Learned estimates of DFT results:

crystal  functional  intergranular segregation free energy [eV]
Sb dissolved in Ru at 550 K  ML-DFT (r2SCAN)  -0.78